Estimated by a model fitted to DFT

1. tetragonal ZrO2, vanadium diffusing interstitially, q=+5: surrogate hybrid DFT (HSE06) migration barrier 2.59 eV